Q: What does ML-r2SCAN+rVV10 with HSE06 band edges give for S on O's site in WO(P2O7) (C2/m) (in the growth that favours it most) (remark: further charges may be stable)?
A: The defect formation energy at mid-gap is 0.50 eV.

Q: What does ML-r2SCAN give for thorium digermanide (ThGe2) (P4/mbm)?
A: The estimated band gap is 0.00 eV.

Task: estimate the ML-r2SCAN result for Mg2(O2)F5 (Cmmm).
Answer: valence-band hole effective mass 8.5 m₀

Q: What does an ML model of a dielectric-dependent hybrid + SOC give for the interface of AgNbO3 with KNbO3, (001) orientation, at the in-plane lattice constant of SrGeO3 (remark: this method failed a lab check)?
A: The valence band step from the second layer to the first layer is 1.06 eV.

Task: estimate the ML-r2SCAN result for Al2Rh4ScTi (P4/mmm).
Answer: formation energy per atom -1.11 eV per atom

Task: estimate the ML-r2SCAN+rVV10 with HSE06 band edges result for Sm(0001)/rhombohedral Al2O3(0001) (remark: this method failed a lab check; 4f levels left out).
Answer: Ec − EF at the interface 3.28 eV

Q: What does ML-r2SCAN, quasi-harmonic to first order give for Ca3Pd2Pt (Cmmm)?
A: The αV/3 at 300 K (r2SCAN) is 15.9 ppm/°C.

Task: estimate the ML-r2SCAN result for BiCu2Pd9 (P4/mmm).
Answer: unscreened plasma frequency 3.65 eV